an ML model of a dielectric-dependent hybrid + SOC predicts that the SrHf<sub>x</sub>Sn<sub>1−x</sub>O<sub>3</sub> (x = 0.5)/Sr<sub>x</sub>Pb<sub>1−x</sub>HfO<sub>3</sub> (x = 0.5) heterojunction grown on SrTiO<sub>3</sub>(001) (remark: this method failed a lab check) has an electron barrier from the first layer into the second of -1.57 eV.
an ML model of a dielectric-dependent hybrid + SOC gives the β-Al<sub>1.25</sub>In<sub>0.25</sub>Ga<sub>0.5</sub>O<sub>3</sub>/β-Al<sub>0.5</sub>In<sub>0.25</sub>Ga<sub>1.25</sub>O<sub>3</sub> heterojunction grown on β-Ga<sub>2</sub>O<sub>3</sub>(010) (remark: this method failed a lab check) an electron barrier from the first layer into the second of -0.52 eV.
an ML model of a dielectric-dependent hybrid + SOC gives the β-(In<sub>x</sub>Ga<sub>1−x</sub>)<sub>2</sub>O<sub>3</sub> (x = 0.125)/β-AlIn<sub>x</sub>Ga<sub>1−x</sub>O<sub>3</sub> (x = 0.5) heterojunction grown on β-Al<sub>1.25</sub>Ga<sub>0.75</sub>O<sub>3</sub>(010) (remark: this method failed a lab check) an electron barrier from the first layer into the second of 0.23 eV.
an ML model of a dielectric-dependent hybrid + SOC predicts that Ba0.5Sr0.5Sn0.5Ge0.5O3/YScO3 on NaNbO3(001) (remark: this method failed a lab check) has an electron barrier from the first layer into the second of 3.95 eV.
an ML model of a dielectric-dependent hybrid + SOC gives the K<sub>x</sub>Ag<sub>1−x</sub>SbO<sub>3</sub> (x = 0.5)/BaTiO<sub>3</sub> heterojunction grown on SrTiO<sub>3</sub>(001) (remark: this method failed a lab check) an electron barrier from the first layer into the second of 1.98 eV.
an ML model of a dielectric-dependent hybrid + SOC predicts that the SrZr<sub>x</sub>Ti<sub>1−x</sub>O<sub>3</sub> (x = 0.25)/La<sub>x</sub>Bi<sub>1−x</sub>ScO<sub>3</sub> (x = 0.5) heterojunction grown on LaInO<sub>3</sub>(001) (remark: this method failed a lab check) has an electron barrier from the first layer into the second of 0.77 eV.
an ML model of a dielectric-dependent hybrid + SOC gives the KTaO<sub>3</sub>/BaZrO<sub>3</sub> heterojunction grown on SrTiO<sub>3</sub>(001) (remark: this method failed a lab check) an electron barrier from the first layer into the second of 1.38 eV.
an ML model of a dielectric-dependent hybrid + SOC gives the β-Ga<sub>2</sub>O<sub>3</sub>/β-Al<sub>0.75</sub>In<sub>0.5</sub>Ga<sub>0.75</sub>O<sub>3</sub> heterojunction grown on β-Al<sub>0.5</sub>In<sub>0.25</sub>Ga<sub>1.25</sub>O<sub>3</sub>(001) (remark: this method failed a lab check) an electron barrier from the first layer into the second of 0.10 eV.
an ML model of a dielectric-dependent hybrid + SOC gives the K<sub>x</sub>Ag<sub>1−x</sub>NbO<sub>3</sub> (x = 0.5)/KNb<sub>x</sub>Sb<sub>1−x</sub>O<sub>3</sub> (x = 0.75) heterojunction grown on SrTiO<sub>3</sub>(001) (remark: this method failed a lab check) an electron barrier from the first layer into the second of 0.01 eV.
an ML model of a dielectric-dependent hybrid + SOC predicts that the β-Al<sub>x</sub>In<sub>1−x</sub>GaO<sub>3</sub> (x = 0.75)/β-(Al<sub>x</sub>Ga<sub>1−x</sub>)<sub>2</sub>O<sub>3</sub> (x = 0.75) heterojunction grown on β-Ga<sub>2</sub>O<sub>3</sub>(001) (remark: this method failed a lab check) has an electron barrier from the first layer into the second of 0.82 eV.
an ML model of a dielectric-dependent hybrid + SOC predicts that the K<sub>x</sub>Na<sub>1−x</sub>SbO<sub>3</sub> (x = 0.5)/BaSnO<sub>3</sub> heterojunction grown on PbZr<sub>0.25</sub>Sn<sub>0.75</sub>O<sub>3</sub>(001) (remark: this method failed a lab check) has an electron barrier from the first layer into the second of 1.29 eV.
an ML model of a dielectric-dependent hybrid + SOC gives the Ba<sub>x</sub>Ca<sub>1−x</sub>ZrO<sub>3</sub> (x = 0.5)/KTa<sub>x</sub>Sb<sub>1−x</sub>O<sub>3</sub> (x = 0.5) heterojunction grown on Ba<sub>0.5</sub>Sr<sub>0.5</sub>HfO<sub>3</sub>(001) (remark: this method failed a lab check) an electron barrier from the first layer into the second of -1.08 eV.
an ML model of a dielectric-dependent hybrid + SOC gives the PbHf<sub>x</sub>Ti<sub>1−x</sub>O<sub>3</sub> (x = 0.5)/Ba<sub>x</sub>Sr<sub>1−x</sub>ZrO<sub>3</sub> (x = 0.5) heterojunction grown on Ba<sub>0.5</sub>Sr<sub>0.5</sub>ZrO<sub>3</sub>(001) (remark: this method failed a lab check) an electron barrier from the first layer into the second of 1.22 eV.
an ML model of a dielectric-dependent hybrid + SOC predicts that the β-Al<sub>x</sub>In<sub>1−x</sub>GaO<sub>3</sub> (x = 0.5)/β-Al<sub>0.25</sub>In<sub>0.25</sub>Ga<sub>1.5</sub>O<sub>3</sub> heterojunction grown on β-Al<sub>1.25</sub>In<sub>0.5</sub>Ga<sub>0.25</sub>O<sub>3</sub>(−201) (remark: this method failed a lab check) has an electron barrier from the first layer into the second of -0.03 eV.
an ML model of a dielectric-dependent hybrid + SOC gives the Sr<sub>0.5</sub>Pb<sub>0.5</sub>Zr<sub>0.25</sub>Hf<sub>0.75</sub>O<sub>3</sub>/BaSnO<sub>3</sub> heterojunction grown on PbHfO<sub>3</sub>(001) (remark: this method failed a lab check) an electron barrier from the first layer into the second of -2.54 eV.
an ML model of a dielectric-dependent hybrid + SOC predicts that the Sr<sub>x</sub>Ca<sub>1−x</sub>SnO<sub>3</sub> (x = 0.5)/BaTiO<sub>3</sub> heterojunction grown on YInO<sub>3</sub>(001) (remark: this method failed a lab check) has an electron barrier from the first layer into the second of -0.39 eV.